Surrogate-model predictions

formula & method & ideal work of separation (W_sep) [J m⁻²] \\
\hline
Bi2Al4O9(100) [Pbam] deposited on GdScO3(001) [Pnma] & ML-estimated r2SCAN+rVV10 & 0.8 \\
TiN(100) [Fm-3m] deposited on BaPd(010) [Cmcm] & ML-estimated r2SCAN+rVV10 & 0.8 \\
P63/mmc AgCoO2(0001) on I-42d CuAlSe2(103) & ML-estimated r2SCAN+rVV10 & 1.7 \\
YSi(111) [Cmcm] deposited on NiSb2(110) [Pnnm] & ML-estimated r2SCAN+rVV10 & 2.2 \\